Estimates, from a fitted model

# ML-estimated band gap [eV]; ML-estimated average volume per atom [Å³]
silver mercury beryllium telluride (Ag2Hg9Be3Te13) | 0.68 29.4
MnRu2O6 | 0.39 10.22
potassium strontium gold sulfide (K5Sr2AuS6) | 2.4 28.6
Na2Si2Se5 | 2.9 26.5
Y3Cl5O10 | 4.0 16.10
CuCS0.98Se0.02RhI0.04 | 1.5 14.57
P21/m Ba2GeS2Te2 | 1.8 31.7
manganese iron tungsten selenide (Mn2FeWSe6) | 0.9 21.6
N0.02C0.98 | 3.5 7.32
Ni2CdTeO6 | 2.5 11.16
silver cadmium iodide (Ag2CdI4) (I-4) | 3.1 36.7
cerium mercury phosphide (CeHg3P3) | 0.48 23.0
Nd4Ge3O12 | 4.9 13.60
calcium niobium nitride (Ca16Nb5N19) | 2.6 16.04
As8I2O11 | 3.1 18.28
manganese barium telluride (Mn0.8Ba0.2Te9) | 0.67 32.5
erbium cadmium nickel selenide (Er2CdNi2Se6) | 0.9 22.0
Ca3La2B4O12 | 6.6 12.09
Cu0.79Al1.21Se1.9 | 2.6 21.9
Si0.59Ge0.41 | 1.0 20.9
TaMgSe2N | 1.2 18.06
N7Ge2 | 4.1 12.94
lithium lanthanum magnesium phosphide (LiLa3Mg10P10) | 1.3 21.8
Cu1.6Li0.4ZnSnSe4 | 1.1 23.1